A fitted model's guesses (not simulated directly).

Calculations on the orthorhombic Ga2PAs (011) surface in P212121 with ML-r2SCAN+rVV10 yield a surface energy σ of 0.93 J/m².

With ML-r2SCAN+rVV10, we obtain for cubic Cs2TlInCl6 in Fm-3m an estimated E_gap of 2.78 eV.

Calculations on In0.125Ga0.875As0.625Sb0.375/InAs0.9375P0.0625 on ZnTe(110) with ML-HSE06 + spin-orbit coupling (remark: this method failed a lab check) yield a conduction band discontinuity ΔE_c (positive if higher in InAs0.9375P0.0625) of -0.18 eV.

Calculations on the orthorhombic Y2OsC2 (101) surface in Pnma with ML-r2SCAN+rVV10 yield a surface energy σ of 1.83 J/m².

Calculations on the monoclinic Ag(BF4)F2 (101) surface in C2/m (from the bulk band edges) with ML-DFT (r2SCAN) yield an IP of 9.50 eV.

Calculations on Ga2AsP(001) [zincblende (100)]/KSmS2(10-14) with ML-r2SCAN+rVV10 with HSE06 band edges (remark: 4f levels left out) yield a valence band discontinuity ΔE_v (positive if higher in Ga2AsP) of 1.74 eV.

Calculations on orthorhombic Ca23ZnHf4O32 in Amm2 (temperature: 300) with ML-DFT (r2SCAN) yield a lattice contribution to the thermal conductivity at 300 K (directional average, single isotope per element, r2SCAN + BTE) of 5.2 W/(m·K).

Calculations on tetragonal Ca2BAsN4 in I-4 with ML-DFT (r2SCAN) yield an effective mass of a hole (m*_h) of 1.25 m0.

Calculations on orthorhombic Y3Ta3OsIr4SnHf6 in Pmm2 with ML-DFT (r2SCAN) yield a G of 63 GPa.

With ML-r2SCAN+rVV10, we obtain for a neutral N vacancy in La3GaN in Pm-3m (N-rich) a formation enthalpy of 4.11 eV.

With ML-r2SCAN+U, we obtain for a neutral O vacancy defect (Vac_O) in monoclinic AlSnTaO6 in P21 (O-rich) a formation enthalpy of 4.71 eV.

Calculations on a Zr-for-Ac substitution (Zr_Ac) in rhombohedral Ac3Pu9Tl7GaO38 in R3m with ML-r2SCAN with HSE06 band edges (remark: further charges may be stable) yield a trap level E_t − E_v (+1/0) of 1.72 eV.

Calculations on the hexagonal Co4Ni3 (0001) surface in P63/m with ML-DFT (r2SCAN) yield an E_vac − E_F of 4.99 eV.

Calculations on Ge on Be's site in BeS in P63mc (in the growth that favours it most) with ML-r2SCAN with HSE06 band edges (remark: further charges may be stable) yield a formation energy with the Fermi level at midgap of 2.33 eV.

Calculations on Al2O3-Y2O3-SiO2 glass (27.6 mol% Y2O3 and 9.5 mol% SiO2, balance Al2O3) with an ML model of a learned potential yield a density of 3.65 g/cm3.

With ML-r2SCAN+rVV10, we obtain for bilayer CdBr2 (remark: this method failed a lab check) a work of separation W_sep of 0.185 J/m².

Calculations on monoclinic thallium tungstate (Tl2WO4) in C2/m with ML-DFT (r2SCAN) yield an effective mass of a hole (m*_h) of 1.56 m0.

Calculations on Mg3O7 in C2/c with ML-HSE06+D3 yield an E_f of -1.48 eV/atom.

With ML-hybrid DFT (HSE06), we obtain for hexagonal Cs4CaU3O12 in P63mc an estimated E_gap of 3.90 eV.

With ML-DFT (r2SCAN), we obtain for ZrRhGe in Pnma an estimated E_gap of 0.00 eV.

With ML-DFT (r2SCAN), we obtain for orthorhombic NbAlB in Cmcm a bulk modulus of 190 GPa.

Calculations on monoclinic Li3Ti4NiPt3In3Sn in Cm with ML-r2SCAN+rVV10 yield an average electron effective mass of 1.78 m0.

With ML-DFT (r2SCAN), we obtain for the tetragonal CaRhSn5 (001) surface in P4/mmm an E_vac − E_F of 3.93 eV.

Calculations on rhombohedral Nb2Mo2O11 in R-3m with ML-r2SCAN+rVV10 yield an effective mass of a hole (m*_h) of 3.6 m0.

With ML-r2SCAN with HSE06 band edges, we obtain for YS on an InAs(100) substrate (remark: this method failed a lab check) an n-type Schottky barrier height of -0.44 eV.

With ML-r2SCAN+U, we obtain for tetragonal Ra2NiF6 in I4/mmm an average electron effective mass of 10.2 m0.

With ML-DFT (r2SCAN), we obtain for Ca4Rh2Si in Pc a free-carrier plasma frequency of 2.02 eV.

With ML-r2SCAN+rVV10 with HSE06 band edges, we obtain for a BaAg5(0001)/Rb2PtCl6(111) stack (remark: this method failed a lab check) an n-type Schottky barrier height of 0.57 eV.

Calculations on monoclinic Na4CrVO6 in C2 with ML-r2SCAN+U yield a bulk modulus of 109 GPa.

Calculations on a Si-for-Al substitution (Si_Al) in monoclinic InAl2As3 in Cc with ML-r2SCAN+rVV10 with HSE06 band edges (remark: further charges may be stable) yield a trap level E_t − E_v (0/-1) of 1.98 eV.

With ML-r2SCAN+U, we obtain for triclinic MgNiP2O7 in P-1 an estimated E_gap of 4.22 eV.

With ML-r2SCAN+rVV10, we obtain for bilayer Ta2Te (remark: this method failed a lab check) a work of separation W_sep of 0.524 J/m².